orthorhombic Y6Zn2Si3Ru10 (Pmma) by ML-DFT-r2SCAN -> solar absorptance αs (opaque) 43.4 %